ML estimates (not calculations):

Task: estimate the ML-HSE06 result for H_i in rhombohedral Sr2CoO2F (space group R-3m, rhombohedral) (remark: further charges may be stable).
Answer: charge-state transition level (-/0) referenced to the VBM 1.92 eV

Task: estimate the ML-r2SCAN result for trigonal Mo6Dy2N (molybdenum dysprosium nitride) (space group P-31m, trigonal).
Answer: modulus of rigidity 67 GPa

Task: estimate the ML-r2SCAN result for Hf3Pd2Ge (space group Cmmm).
Answer: Drude plasma energy ħΩ_p 3.87 eV

Q: What does ML-r2SCAN with HSE06 band edges give for F_O in α-KYW2O8 (remark: further charges may be stable)?
A: The charge-state transition level (0/+) referenced to the VBM is 3.95 eV.

Q: What does ML-r2SCAN give for orthorhombic Cs3Si9P2 (space group Pbcn, orthorhombic)?
A: The high-frequency dielectric constant ε∞ (r2SCAN) is 7.74.

Task: estimate the ML-r2SCAN with hybrid band edges result for the Rh2O3/InAs interface (remark: a learned potential made the glass; this method failed a lab check).
Answer: conduction band offset (Rh2O3 minus InAs) 1.88 eV

Task: estimate the ML model of a dielectric-dependent hybrid with spin–orbit coupling result for KNbO3/Ba0.5Pb0.5Zr0.5Ge0.5O3 on a (001) BaTi0.5Ge0.5O3 substrate (remark: this method failed a lab check).
Answer: conduction band discontinuity ΔEc (positive if higher in Ba0.5Pb0.5Zr0.5Ge0.5O3) 1.99 eV

Q: What does ML-HSE06 with spin–orbit coupling give for In0.25Al0.3125Ga0.4375N/Cd0.1875Zn0.8125O on GaN(0001) (remark: this method failed a lab check)?
A: The conduction band discontinuity ΔEc (positive if higher in Cd0.1875Zn0.8125O) is -0.52 eV.